Surrogate-model predictions

| crystal | symmetry | case | method | result |
|---|---|---|---|---|
| beta-Ga2O3 | C2/m | Zn on Ga's site next to interstitial O | ML-HSE06 hybrid DFT | binding energy (positive if they attract) (Zn_Ga(+1) + O_i(+1) → Zn_Ga–O_i(+2)) 0.43 eV |
| 2H-MoS2 | P63/mmc | Sr on Mo's site next to interstitial H | estimated HSE06 hybrid DFT | binding energy (positive if they attract) (Sr_Mo(-2) + H_i(+1) → Sr_Mo–H_i(-1)) 1.39 eV |